NdSeNO2 (RT): ML-estimated dielectric constant = 10
OK so Mg2CoO7Si2 has an ML-estimated static dielectric constant of 7.4.